# Estimates from a network trained on simulations for materials that may not exist (not first-principles results)

According to ML-r2SCAN+U, CaMnGeO4 (space group P21/c) has a largest atomic magnetic moment of 4.2 μ_B. According to ML-DFT-r2SCAN, RaMo2O6 (space group P-31m) has a largest atomic magnetic moment of 0.45 μ_B. At the ML-DFT-r2SCAN level, WFe3N (space group P4/mmm) shows a largest atomic magnetic moment of 2.79 μ_B. According to ML-DFT-r2SCAN, LiV2Ni21S4 (space group P1) has a largest atomic magnetic moment of 0.59 μ_B.